Surrogate-model predictions for possibly hypothetical materials:

Co7Ge in Fm-3m by ML-DFT (r2SCAN) -> predicted bandgap 0.00 eV
ordered Ba0.5Sr11.5Al0.5In0.5 in P4/m by ML-DFT (r2SCAN) -> predicted bandgap 0.00 eV